Task: estimate the ML-r2SCAN+rVV10 result for Sr₂CuHfTe₅ (Cmc2₁).
Answer: worst-axis ρ_0λ 190 ×10⁻¹⁶ Ω m²

Q: What does ML-DFT-r2SCAN give for Ti₄GeAs₃ (P-3m1)?
A: The worst-axis ρ_0λ is 32.3 ×10⁻¹⁶ Ω m².

Q: What does ML-DFT-r2SCAN give for La₄Rh (I4/m)?
A: The worst-axis ρ_0λ is 27.9 ×10⁻¹⁶ Ω m².

Task: estimate the ML-DFT-r2SCAN result for La₃Y₄AlNi₆ (P-3m1).
Answer: worst-axis ρ_0λ 26.0 ×10⁻¹⁶ Ω m²

Task: estimate the ML-DFT-r2SCAN result for HfTa₅C₆ (C2/m).
Answer: worst-axis ρ_0λ 9.8 ×10⁻¹⁶ Ω m²

Task: estimate the ML-DFT-r2SCAN result for MnNi3Ga2 (P6/mmm).
Answer: worst-axis ρ_0λ 25.8 ×10⁻¹⁶ Ω m²

Q: What does ML-DFT-r2SCAN give for dichromium phosphide (Cr₂P) (Pnma)?
A: The worst-axis ρ_0λ is 51 ×10⁻¹⁶ Ω m².

Task: estimate the ML-DFT-r2SCAN result for Hg₆RhNi (I4/mmm).
Answer: worst-axis ρ_0λ 18.6 ×10⁻¹⁶ Ω m²

Task: estimate the ML-DFT-r2SCAN result for PdAu₁₂As₃ (P4/mmm).
Answer: worst-axis ρ_0λ 18.7 ×10⁻¹⁶ Ω m²

Task: estimate the ML-DFT-r2SCAN result for SnCuAl₂ (P4/mmm).
Answer: worst-axis ρ_0λ 9.4 ×10⁻¹⁶ Ω m²

Task: estimate the ML-DFT-r2SCAN result for Nb₆C₅ (C2/m).
Answer: worst-axis ρ_0λ 19.4 ×10⁻¹⁶ Ω m²

Q: What does ML-DFT-r2SCAN give for La₃Ni₃Ca (Cmcm)?
A: The worst-axis ρ_0λ is 31.3 ×10⁻¹⁶ Ω m².

Q: What does ML-DFT-r2SCAN give for PdAgSi₂ (Cmcm)?
A: The worst-axis ρ_0λ is 21.3 ×10⁻¹⁶ Ω m².

Task: estimate the ML-DFT-r2SCAN result for La₅ZrRu₆ (Immm).
Answer: worst-axis ρ_0λ 16.0 ×10⁻¹⁶ Ω m²

Task: estimate the ML-DFT-r2SCAN result for Ni₄Pt₅Ag (P4/mmm).
Answer: worst-axis ρ_0λ 12.6 ×10⁻¹⁶ Ω m²

Q: What does ML-DFT-r2SCAN give for ZrPt₆Ag (P4/mmm)?
A: The worst-axis ρ_0λ is 10.6 ×10⁻¹⁶ Ω m².

Task: estimate the ML-DFT-r2SCAN result for Sm₂Ge₁₅Al₂ (R-3m).
Answer: worst-axis ρ_0λ 177 ×10⁻¹⁶ Ω m²

Task: estimate the ML-DFT-r2SCAN result for Zr₅Cd₃NiB₃Pd (I4/mmm).
Answer: worst-axis ρ_0λ 59 ×10⁻¹⁶ Ω m²

Q: What does ML-DFT-r2SCAN give for SrSc₂Zn₆ (P6/mmm)?
A: The worst-axis ρ_0λ is 20.0 ×10⁻¹⁶ Ω m².

Q: What does ML-DFT-r2SCAN give for Zn7Ga4Al (P-3m1)?
A: The worst-axis ρ_0λ is 9.2 ×10⁻¹⁶ Ω m².

Q: What does ML-DFT-r2SCAN give for LaGa2Cu3Ni10Ir (Cm)?
A: The worst-axis ρ_0λ is 22.9 ×10⁻¹⁶ Ω m².

Q: What does ML-r2SCAN+rVV10 give for MoMn₃AlAs₄ (P3m1)?
A: The worst-axis ρ_0λ is 64 ×10⁻¹⁶ Ω m².

Q: What does ML-DFT-r2SCAN give for Ba2NiGa (Amm2)?
A: The worst-axis ρ_0λ is 48.6 ×10⁻¹⁶ Ω m².

Task: estimate the ML-DFT-r2SCAN result for Y₃Ga₃Si₂ (Cmcm).
Answer: worst-axis ρ_0λ 28.2 ×10⁻¹⁶ Ω m²

Q: What does ML-DFT-r2SCAN give for Ca₈PdP₂ (C2/m)?
A: The worst-axis ρ_0λ is 68 ×10⁻¹⁶ Ω m².

Q: What does ML-DFT-r2SCAN give for Ba₂CuSiGePd₉ (Imm2)?
A: The worst-axis ρ_0λ is 40.1 ×10⁻¹⁶ Ω m².

Q: What does ML-DFT-r2SCAN give for Ca₃MgCu₈ (R3m)?
A: The worst-axis ρ_0λ is 14.3 ×10⁻¹⁶ Ω m².

Q: What does ML-DFT-r2SCAN give for CaIrZnSc (C2/m)?
A: The worst-axis ρ_0λ is 26.5 ×10⁻¹⁶ Ω m².

Task: estimate the ML-DFT-r2SCAN result for Sc₂TiFeS (P4/mmm).
Answer: worst-axis ρ_0λ 27.8 ×10⁻¹⁶ Ω m²

Task: estimate the ML-r2SCAN+U result for NiAgRh2O8 (P4mm).
Answer: worst-axis ρ_0λ 50 ×10⁻¹⁶ Ω m²

Q: What does ML-DFT-r2SCAN give for Ni₂Pb₂As (Pmmn)?
A: The worst-axis ρ_0λ is 30.9 ×10⁻¹⁶ Ω m².

Q: What does ML-DFT-r2SCAN give for Sr₂Au₃Zn (P6₃/mmc)?
A: The worst-axis ρ_0λ is 18.8 ×10⁻¹⁶ Ω m².